1L-ZrS3 in contact with CuZn(110)
functional: ML-r2SCAN+rVV10
work of separation without relaxation: 0.7 J/m²

1L-Sb2Te3 in contact with NiAl(110)
functional: ML-r2SCAN+rVV10
work of separation without relaxation: 1.0 J/m²

1L-PbI2 in contact with HfSiS
functional: ML-r2SCAN+rVV10
work of separation without relaxation: 0.2 J/m²

1L-InSe in contact with VTe2
functional: ML-r2SCAN+rVV10
work of separation without relaxation: 0.2 J/m²